Surrogate-model predictions

crystal  theory  remark  separation work [J m-2]
orthorhombic MoP₂(010)/hexagonal GaN(101̄0) stack  ML-r2SCAN+rVV10  this method failed a lab check: work of separation  2.16
tetragonal NbGa₃(101)/cubic Ag(110) stack  ML-r2SCAN+rVV10  -  2.13
Pnma Na2S5(011) on Fm-3m CaO(100)  ML-r2SCAN+rVV10  -  0.29
I4/mcm Cr5B3(001) on Fm-3m MnSe(100)  ML-r2SCAN+rVV10  this method failed a lab check: work of separation  2.77